- As1 Cs1 Li2 (space group I4_1/amd, No. 141), (100) surface: ML-RPBE DFT-RPBE adsorption energy E_ads of S -1.51 eV
- Nb3 Ni2 (space group I4/mmm, No. 139): ML-r2SCAN+rVV10, from the Fermi surface mean free-carrier plasma frequency ω_pl 4.96 eV